Estimated by a model fitted to DFT

According to ML-r²SCAN+rVV10, a film of Im3̄m Mo(110) on P2₁/m NbSe₃(101̄) has a work of separation of 1.98 J/m².
At the ML-r²SCAN+rVV10 level, a film of Fm3̄m ZrC(100) on P3̄m1 La₂O₃(0001) (remark: this method failed a lab check: work of separation) shows a work of separation of 1.38 J/m².
According to ML-r²SCAN+rVV10, Mg(0001) on a MnP-structured PdSi(111) substrate (remark: this method has passed no lab check, and failed one on pairs that react) has a work of separation of 2.12 J/m².
At the ML-r²SCAN+rVV10 level, a film of Cmme Pb₂OClF(010) on F4̄3m CdS(100) shows a work of separation of 1.14 J/m².
At the ML-r²SCAN+rVV10 level, Fd-3m NdMg2(111) on P-3m1 SrMg2N2(0001) (remark: this method failed a lab check: work of separation) shows a work of separation of 1.55 J/m².
According to ML-r²SCAN+rVV10, Pt(001) on a HfO₂(001) (baddeleyite type) substrate (remark: this method failed a lab check: a work of adhesion's change between two substrates) has a work of separation of 1.51 J/m².
According to ML-r²SCAN+rVV10, a film of Cmcm Fe₃Al₂Si₄(010) on R3m BaTiO₃(112̄0) (remark: this method failed a lab check: work of separation) has a work of separation of 1.92 J/m².
According to ML-r²SCAN+rVV10, a film of Fm3̄m BaS(100) on Fd3̄m ZnAl₂S₄(100) has a work of separation of 0.44 J/m².